Estimates for ideal, clean interfaces

compound, method, remark, work of separation [J/m²]
film of P6̄m2 ZrTe(101̄0) on C2/m Hf₂Te(001), ML-estimated r2SCAN+rVV10, -, 0.8
R-3c Ni3C(01-12) on Pnma GeS(100), ML-estimated r2SCAN+rVV10, this method failed a lab check: work of separation, 2.6
film of Fd3̄m ScNi₂(100) on Cmcm DyCl₃(021), ML-estimated r2SCAN+rVV10, this method failed a lab check: work of separation, 1.2
film of F4̄3m BeTe(110) on Pnnm OsP₂(101), ML-estimated r2SCAN+rVV10, -, 1.1
film of P6₃/mmc Cd(101̄1) on Fm3̄m MgO(100), ML-estimated r2SCAN+rVV10, this method failed a lab check: work of separation, 0.5
film of Fd3̄m YPt₂(111) on Cmcm InI(001), ML-estimated r2SCAN+rVV10, this method failed a lab check: work of separation, 1.6
film of P6/mmm YGa₂(101̄1) on Pm3̄m TlBr(110), ML-estimated r2SCAN+rVV10, this method failed a lab check: work of separation, 0.8
film of Fm3̄m HoS(100) on Fm3̄m Ac(100), ML-estimated r2SCAN+rVV10, -, 1.5